Machine-learning estimates, not calculations

Within surrogate HSE06, the V_{O}-Re_{In} complex in bixbyite indium(III) oxide (space group Ia-3) is found to have a pair binding energy ((Re_{In}-V_{O})••• from Re_{In}• + V_{O}••, energy released on pairing) of -0.48 eV.